A fitted model's guesses for real and hypothetical materials (not calculations)

At the ML-DFT (r2SCAN) level, a (0001)-oriented surface of MgZn in R-3m shows an electron work function of 3.66 eV.
According to ML-RPBE, the (0001) surface of Ta2SiC in P63/mmc has a CH3 adsorption energy using the revised PBE functional of Hammer, Hansen and Nørskov of -0.13 eV.
At the ML-DFT (r2SCAN) level, a (100)-oriented surface of Al4O8Si in C2/m (from the bulk band edges) shows an ionisation energy of 8.05 eV.
At the ML-r2SCAN+rVV10 with HSE06 band edges level, tetragonal BaTiO3(100) covered by tetragonal Co2B(110) (remark: this method failed a lab check) shows an n-type barrier height of 0.38 eV.
According to ML-hybrid DFT (HSE06), Rb2MgSe2 in Ibam has an electronic contribution to the dielectric constant of 3.53.
At the ML model of a dielectric-dependent hybrid + SOC level, the BaZr0.75Ti0.25O3–SrSnO3 heterointerface, pseudomorphic on PbSnO3(001) (remark: this method failed a lab check) shows a valence band offset ΔEv (positive if lower in the second layer) of 0.37 eV.
According to ML-DFT (r2SCAN), a (001)-oriented surface of HgNa2S4Sn in C2 has an ionisation energy of 5.19 eV.
At the ML-hybrid DFT (HSE06) level, EuGeKTe4 in P21 shows an estimated VBM–CBM gap of 0.28 eV.
According to ML-DFT (r2SCAN), Au2Ca5In in Imma has a formation enthalpy of -0.61 eV/atom.
At the ML-r2SCAN+U level, the neutral In vacancy (Vac_In) in In2O19Si5V6 in Pma2 (indium chemical potential at its upper limit) shows a defect formation enthalpy ΔHf of 0.17 eV.
According to ML-DFT (r2SCAN), amorphous Fe96Ba4 (remark: a learned potential made the glass) has a mass density ρm of 7.26 g/cm^3.
According to ML-DFT (r2SCAN), SrMg3Al2 in C2/m has a formation enthalpy of -0.11 eV/atom.